* Zn0.1875Cd0.8125Se/Al0.5Ga0.5As0.375Sb0.625 on InP(001): ML-HSE06 + SOC (remark: this method failed a lab check) barrier height for electrons going from Zn0.1875Cd0.8125Se to Al0.5Ga0.5As0.375Sb0.625 1.07 eV
* junction between In0.4375Ga0.5625As and InAs on In0.9375Ga0.0625P(110): ML-HSE06 + SOC (remark: this method failed a lab check) barrier height for electrons going from In0.4375Ga0.5625As to InAs -0.10 eV
* junction between Ge and AlAs0.375P0.625 on GaAs(110): ML-HSE06 + SOC (remark: this method failed a lab check) barrier height for electrons going from Ge to AlAs0.375P0.625 -0.18 eV
* junction between In0.25Al0.375Ga0.375As and In0.5Al0.5As on InP(001): ML-HSE06 + SOC (remark: this method failed a lab check) barrier height for electrons going from In0.25Al0.375Ga0.375As to In0.5Al0.5As 0.07 eV
* Si0.46875Ge0.53125/Si0.59375Ge0.28125Sn0.125 on Si0.5Ge0.5(110): ML-HSE06 + SOC (remark: this method failed a lab check) barrier height for electrons going from Si0.46875Ge0.53125 to Si0.59375Ge0.28125Sn0.125 -0.20 eV
* junction between In0.75Ga0.25P and In0.5Al0.5As0.0625P0.9375 on GaAs(001): ML-HSE06 + SOC (remark: this method failed a lab check) barrier height for electrons going from In0.75Ga0.25P to In0.5Al0.5As0.0625P0.9375 0.24 eV
* junction between In0.3125Ga0.6875As0.8125Sb0.1875 and MgSe0.6875Te0.3125 on GaAs(001): ML-HSE06 + SOC (remark: this method failed a lab check) barrier height for electrons going from In0.3125Ga0.6875As0.8125Sb0.1875 to MgSe0.6875Te0.3125 0.58 eV
* junction between Al0.25Ga0.75As and In0.1875Al0.375Ga0.4375As on In0.125Ga0.875As(001): ML-HSE06 + SOC (remark: this method failed a lab check) barrier height for electrons going from Al0.25Ga0.75As to In0.1875Al0.375Ga0.4375As 0.01 eV
* InAs0.1875P0.8125/In0.5Al0.0625Ga0.4375As on InP(001): ML-HSE06 + SOC (remark: this method failed a lab check) barrier height for electrons going from InAs0.1875P0.8125 to In0.5Al0.0625Ga0.4375As -0.15 eV
* junction between In0.1875Ga0.8125As0.0625Sb0.9375 and AlAs0.0625Sb0.9375 on InP(001): ML-HSE06 + SOC (remark: this method failed a lab check) barrier height for electrons going from In0.1875Ga0.8125As0.0625Sb0.9375 to AlAs0.0625Sb0.9375 0.12 eV
* junction between Al0.4375Ga0.5625As and MgS0.8125Se0.1875 on AlP(001): ML-HSE06 + SOC (remark: this method failed a lab check) barrier height for electrons going from Al0.4375Ga0.5625As to MgS0.8125Se0.1875 0.00 eV
* junction between Si0.5Ge0.5 and Si0.09375Ge0.90625 on Si0.25Ge0.75(001): ML-HSE06 + SOC (remark: this method failed a lab check) barrier height for electrons going from Si0.5Ge0.5 to Si0.09375Ge0.90625 0.31 eV